Machine-learning estimates, not calculations

- zirconium dihydride (101) [I4/mmm] on a thorium oxyselenide (001) [P4/nmm] substrate: estimated r²SCAN+rVV10 (remark: this method failed a lab check: work of separation) ideal work of separation 0.78 J m-2
- rhodium(III) sulfide (100) [Pbcn] on a zinc telluride (100) [F4̄3m] substrate: estimated r²SCAN+rVV10 ideal work of separation 1.06 J m-2